Predictions of a model fitted to DFT (not calculations):

| crystal | symmetry | functional | resistivity ρ at 300 K [μΩ-cm] |
|---|---|---|---|
| Gd2Co2Al | Immm | ML-r²SCAN | 57 |
| cubic CuCo3 | #225 | ML-GGA-PBEsol | 3.40 |
| trigonal Na5Sr2N | #164 | ML-r²SCAN | 6.1 |
| monoclinic La2SiP4 | #11 | ML-r²SCAN | 36.0 |
| monoclinic PtAuTe3 | #11 | ML-r²SCAN | 67 |
| orthorhombic CaMgZn | #38 | ML-GGA-PBEsol | 19.0 |
| ScAs | Imma | ML-PBEsol with spin–orbit coupling | 19.0 |
| Li3In3SiPt5 | C2/m | ML-PBEsol with spin–orbit coupling | 17.0 |